* La3MoO6 in P21/m, no. 11: ML-r2SCANh high-frequency dielectric constant 4.66
* Mg2ScSbO6 in R3: ML-r2SCAN high-frequency dielectric constant 3.66